# Learned estimates of DFT results for possibly hypothetical materials

NaTaO3 [Pmc21] by ML-DFT-r2SCAN → electronic contribution to the dielectric constant from r2SCAN 4.52
Be8Zn3Pd3O17 [P21] by ML-GW (G0W0 from r2SCAN) → predicted bandgap energy 3.26 eV
monoclinic CsMn₂CrO₆ [P2/c, monoclinic] by ML-r2SCAN+U → compression modulus 65 GPa
rhombohedral indium [R3̄m, rhombohedral], dilute limit of Si doping by ML-r2SCAN+rVV10 → heat of solution with respect to the pure elemental solute 1.15 eV